Machine-learning estimates, not calculations

[estimated r²SCAN+rVV10] Gd₃BiO₃(100) covered by Ni₃Sn₄(001) (remark: this method failed a lab check: work of separation): W_sep = 1.3 J m-2
[estimated r²SCAN+rVV10] calcium peroxide (001) covered by neodymium antimonide (100) (remark: this method failed a lab check: work of separation): W_sep = 3.9 J m-2
[estimated r²SCAN+rVV10] magnesium germanium nitride (100) covered by red lead (100): W_sep = 1.6 J m-2
[estimated r²SCAN+rVV10] zinc diarsenide (100) covered by bismuth oxide (101̄): W_sep = 0.6 J m-2
[estimated r²SCAN+rVV10] P6/mmm NbAu2(10-10) on C2/c SnNb2O6(100) (remark: this method failed a lab check: work of separation): W_sep = 2.7 J m-2
[estimated r²SCAN+rVV10] BiAlO₃(112̄0) covered by neodymium gallate (100): W_sep = 3.1 J m-2
[estimated r²SCAN+rVV10] Fm-3m Ag(111) on P-3m1 PtSe2(0001): W_sep = 0.9 J m-2
[estimated r²SCAN+rVV10] Pm-3m HoMg(100) on P63/mmc NiAs(10-10): W_sep = 3.5 J m-2
[estimated r²SCAN+rVV10] silver(110) covered by VIr₃(100): W_sep = 3.2 J m-2
[estimated r²SCAN+rVV10] magnesium hydride (100) covered by potassium magnesium fluoride (100): W_sep = 0.5 J m-2
[estimated r²SCAN+rVV10] VNi₃(001) covered by rhodium(111): W_sep = 5.7 J m-2
[estimated r²SCAN+rVV10] magnesium stannide (110) covered by silicon(111): W_sep = 1.8 J m-2
[estimated r²SCAN+rVV10] Rb₂Se₃(010) covered by zinc selenide (100): W_sep = 0.6 J m-2
[estimated r²SCAN+rVV10] P6222 CrSi2(10-10) on P4/nmm BaZrN2(001): W_sep = 2.1 J m-2
[estimated r²SCAN+rVV10] aluminum phosphide (110) covered by titanium trialuminide (112) (remark: this method failed a lab check: work of separation): W_sep = 1.7 J m-2
[estimated r²SCAN+rVV10] La(001) on MgSiN2(100) (β-NaFeO2 structure) (remark: this method failed its lab check): W_sep = 2 J m-2
[estimated r²SCAN+rVV10] tantalum diboride (0001) covered by ZrMo₂(110): W_sep = 5 J m-2
[estimated r²SCAN+rVV10] ruthenium disulfide (100) covered by silicon(110): W_sep = 2.1 J m-2
[estimated r²SCAN+rVV10] Cr₃C(010) covered by SrPd₅(112̄1): W_sep = 4.5 J m-2
[estimated r²SCAN+rVV10] yttrium tantalate (001) covered by calcium fluoride (110): W_sep = 1 J m-2
[estimated r²SCAN+rVV10] dihafnium silicide (211) covered by zirconium disilicide (021): W_sep = 3.3 J m-2
[estimated r²SCAN+rVV10] P21/m HfTe3(001) on C2/m Ti8Se3(001): W_sep = 1.7 J m-2
[estimated r²SCAN+rVV10] hexagonal gallium nitride (112̄0) covered by molybdenum(110) (remark: this method failed a lab check: work of separation): W_sep = 2.9 J m-2
[estimated r²SCAN+rVV10] yttrium monoselenide (100) covered by copper diselenide (010): W_sep = 1.8 J m-2
[estimated r²SCAN+rVV10] CoPt(001) covered by dimolybdenum nitride (001): W_sep = 3.7 J m-2
[estimated r²SCAN+rVV10] osmium(0001)/silica(110) (rutile type) stack (remark: this method failed a lab check: a work of adhesion's change between two substrates): W_sep = 1 J m-2
[estimated r²SCAN+rVV10] R-3m NaYS2(0001) on Fm-3m Li2S(111): W_sep = 0.7 J m-2
[estimated r²SCAN+rVV10] rhodium(001)/FeB-type titanium monoboride (101) stack (remark: this method has passed no lab check, and failed one on pairs that react): W_sep = 5.3 J m-2
[estimated r²SCAN+rVV10] tin dioxide (100) covered by lithium(100) (remark: this method failed a lab check: work of separation): W_sep = 2.5 J m-2
[estimated r²SCAN+rVV10] scandium diboride (112̄0) covered by calcium(110): W_sep = 2.2 J m-2
[estimated r²SCAN+rVV10] ytterbium(100) covered by ditungsten boride (101): W_sep = 2.9 J m-2
[estimated r²SCAN+rVV10] I4/mmm In(110) on Fm-3m Ag(110): W_sep = 1.7 J m-2